ML-r2SCAN+rVV10 with HSE06 band edges gives orthorhombic RuGa2(111) deposited on rhombohedral AlF3(10-14) a valence-band offset (RuGa2 minus AlF3) of 7.04 eV.
ML-r2SCAN+rVV10 with HSE06 band edges gives monoclinic AsS2(100) deposited on tetragonal CuGaS2(110) a valence-band offset (AsS2 minus CuGaS2) of -0.55 eV.
ML-r2SCAN+rVV10 with HSE06 band edges predicts that orthorhombic AlGaN2(100) [wurtzite (11-20)] deposited on rhombohedral CaMgC2O6(10-14) has a valence-band offset (AlGaN2 minus CaMgC2O6) of 1.98 eV.
ML-r2SCAN+rVV10 with HSE06 band edges gives B1 KI(110) deposited on cubic Ar(100) a valence-band offset (KI minus Ar) of 4.94 eV.
ML-r2SCAN+rVV10 with HSE06 band edges gives rhombohedral AlF3(10-14) deposited on trigonal Ge2As2Te5(0001) a valence-band offset (AlF3 minus Ge2As2Te5) of -7.25 eV.
ML-r2SCAN+rVV10 with HSE06 band edges predicts that orthorhombic GeSe(100) deposited on cubic Si(110) has a valence-band offset (GeSe minus Si) of -0.16 eV.
ML-r2SCAN+rVV10 with HSE06 band edges predicts that cubic ZnGa2O4(100) deposited on tetragonal K2HgO2(001) has a valence-band offset (ZnGa2O4 minus K2HgO2) of -1.65 eV.
ML-r2SCAN+rVV10 with HSE06 band edges gives C2/m Gd3BiO3(100) on Pca21 Bi2MoO6(120) (remark: 4f levels left out) a valence-band offset (Gd3BiO3 minus Bi2MoO6) of 3.55 eV.
ML-r2SCAN+rVV10 with HSE06 band edges predicts that F-43m GaP(110) on I-42d CuGaS2(101) has a valence-band offset (GaP minus CuGaS2) of 0.11 eV.
ML-r2SCAN+rVV10 with HSE06 band edges predicts that 4H-CdBr2(0001) [4H polytype] deposited on tetragonal InGaSb2(100) [zincblende (110)] has a valence-band offset (CdBr2 minus InGaSb2) of -3.42 eV.
ML-r2SCAN+rVV10 with HSE06 band edges predicts that Fm-3m Xe(110) on P-3m1 MgBr2(0001) has a valence-band offset (Xe minus MgBr2) of -0.05 eV.
ML-r2SCAN+rVV10 with HSE06 band edges predicts that F-43m AgI(100) on P-4m2 AlGaAs2(001) [zincblende (100)] has a valence-band offset (AgI minus AlGaAs2) of -0.52 eV.
ML-r2SCAN+rVV10 with HSE06 band edges gives antifluorite Na2O(111) deposited on fluorite ThO2(111) a valence-band offset (Na2O minus ThO2) of 1.97 eV.
ML-r2SCAN+rVV10 with HSE06 band edges predicts that R-3c AlF3(10-14) on F-43m InP(111)A, fit 3 has a valence-band offset (AlF3 minus InP) of -6.76 eV.
ML-r2SCAN+rVV10 with HSE06 band edges gives trigonal Te(10-10) deposited on rhombohedral Ba2NF(01-12), lattice match 3 a valence-band offset (Te minus Ba2NF) of 0.26 eV.
ML-r2SCAN+rVV10 with HSE06 band edges predicts that rhombohedral SrCN2(01-12) deposited on tetragonal CuBSe2(101) has a valence-band offset (SrCN2 minus CuBSe2) of -1.53 eV.